Estimates, from a fitted model

Each compound, then its ML-estimated static permittivity
W0.6Te0.4O3 = 31.8
trigonal BaCa4As4O15 (P-3m1, no. 164) = 10.8
Y0.99B0.01N = 74
Hg2Br = 19.7
Ti0.25Pt0.15Zr0.1Ge0.25Si0.25O2 = 12.5
Ba1.92Nd0.04MgCe0.04Hf0.1Ge1.9O7 = 9.1
Sr3LaSb3O12 = 14.8
Sn0.03C0.97 = 6.3
WNi3O6 = 13.1
Rb2SrMo2O8 = 7.5
Ba4Mg2Bi4I6O9 = 13.6
Au2O7Zr2 = 14.5
Y2MnCuO6 = 16.6
Ba0.09Sr0.91TiO3 = 426
Li2H6PdO6 = 8.0
Ti3SnO8 = 47.2
rhombohedral VZnAgO4 (R-3, no. 148) = 9.2
Ba0.32Sr0.68TiO3 (Pm-3m) = 541
Li3Fe3Ge6Os2O22 = 13.5
BaTb2O4 = 19.6
PbTi0.54Sn0.46O3 = 782
Gd3Co3H4O11 = 13.9
monoclinic SiSe2O6 (P2_1/c, no. 14) = 6.8
K2Cr3Te2O14 = 8.9